These calculated values have been blurred a little, so none is exact

2H-WS2 [P63/mmc], Nb on W's site next to O on S's site by approximate HSE → binding energy of the complex ((Nb_W-O_S)^{-} formed from Nb_W^{-} + O_S^{0}, positive = bound) 0.24 eV